Estimates for ideal, clean interfaces

Compound & Theory & Remark & Work of separation [J/m²] \\
\hline
fcc Au(111) on top of α-Ga(001) & ML-r2SCAN+rVV10 & - & 1.7 \\
monoclinic MgWO$_4$(010) on top of orthorhombic SrCaGe(100) & ML-r2SCAN+rVV10 & - & 0.9 \\
cubic HfRu(100) on top of tetragonal AlGaAs$_2$(001) [zincblende (100)] & ML-r2SCAN+rVV10 & this method failed a lab check: work of separation & 2.9 \\
cubic DyH$_2$(111) on top of hexagonal NbN(10$\bar{1}$0) & ML-r2SCAN+rVV10 & - & 2.3 \\
Bi(0001) on TiSi2(001) (C54 structure) & ML-r2SCAN+rVV10 & this method has passed no lab check, and failed one on pairs that react & 1 \\
trigonal Sb$_2$Te(0001) on top of monoclinic Ta$_2$O$_5$(100) & ML-r2SCAN+rVV10 & this method failed a lab check: work of separation & 0.3 \\
hexagonal WN(10$\bar{1}$0) on top of cubic TiIr$_3$(100) & ML-r2SCAN+rVV10 & - & 3.4 \\
α-BiNbO$_4$(010) on top of hexagonal MoSe$_2$(0001) & ML-r2SCAN+rVV10 & - & 0.3 \\
fcc Ag(110) on top of CsCl-type ThTe(110) & ML-r2SCAN+rVV10 & - & 1.6 \\
tetragonal MnGa(001) on top of tetragonal BaTiO$_3$(100) & ML-r2SCAN+rVV10 & this method failed a lab check: work of separation & 2.6 \\
hexagonal AuSn(0001) on top of δ-NbN(100) & ML-r2SCAN+rVV10 & - & 1.4 \\
R-3m Y2C(0001) on Pm-3m YPd3(111) & ML-r2SCAN+rVV10 & - & 2.8 \\